These calculated values have been blurred a little, so none is exact

hexagonal La2O3 (P-3m1), H_i defect in the first coordination shell of one Y atom in place of a host La atom by approximate HSE06 => fixed-charge binding energy (q = -1) 0.07 eV
hexagonal GaN, complex of F on the N site and a H interstitial by approximate HSE06 => ε(+3/+1) above the valence band maximum 0.92 eV
HfZrO4, Ta atom at an interstitial site carrying total charge +5, ordered ferroelectric by approximate r2SCAN (remark: The r2SCAN search in the smaller supercell gave a path whose top lies 0.3 eV above this path's highest saddle in that same cell; r2SCAN's barrier changed by -0.65 eV from the smaller supercell to the larger, so it may not be converged in the cell's size) => migration barrier (along [1 0 -1]) 2.84 eV
HfO2 (Pca21), Ti occupying one Hf site adjacent to the Al_Hf substitutional defect by approximate HSE06 => binding energy of the -3 complex -0.45 eV
α-Al2O3, magnesium substituting for aluminum paired with a vacant oxygen site by approximate HSE06 => equilibrium binding energy at the valence band's top 0.21 eV
β-Ga2O3, complex of Hf substituting for Ga and a Ga vacancy by approximate HSE06 (remark: Hf_Ga–v_Ga can rearrange into a lower defect) => 0/-2 level, VBM-referenced 2.76 eV
alpha-quartz SiO2 (P3221), As on Si's site next to C on O's site by approximate HSE06 (remark: As_Si–C_O can rearrange into a lower defect) => neutral binding energy 3.49 eV
bixbyite Y2O3, interstitial H beside F replacing an O atom by approximate HSE06 => ε(+2/0) above the valence band maximum 3.46 eV
Ge, As_i carrying total charge +1, diamond-cubic by approximate HSE06 => long-range migration barrier (in all three dimensions) 0.12 eV
ZrO2, diffusing B interstitials with charge +3, monoclinic by approximate HSE06 => migration barrier (along [0 0 1]) 1.04 eV
4H-SiC, one F atom in an interstitial position as a nearest neighbour of the Al-on-Si substitution by approximate HSE06 => neutral complex dissociation energy 2.53 eV
Si2N2O, As interstitial in the +1 charge state, orthorhombic by approximate r2SCAN (remark: At the highest saddle the closed shell isn't the lowest electronic state; If the spin changes on the way, to 2 unpaired electrons, the barrier in r2SCAN could be as low as 0.53 eV; If the spin changes on the way, to 2 unpaired electrons, the barrier in HSE06 could be as low as 0.58 eV) => migration barrier (along [0 0 1]) 1.22 eV
silicon, nitrogen atom occupying a silicon site next to selenium in place of one silicon atom by approximate HSE06 => binding energy (Fermi level at the conduction band's bottom) 2.08 eV
TiO2 (I41/amd), Ca migration by the interstitial mechanism, anatase, charge +2 by approximate r2SCAN => kinetic barrier to long-range diffusion (in all three dimensions) 0.53 eV